## AgNi9Pd2 [P4/mmm, tetragonal]
ML-r2SCAN meta-GGA results
spin polarisation at Fermi level: -75 %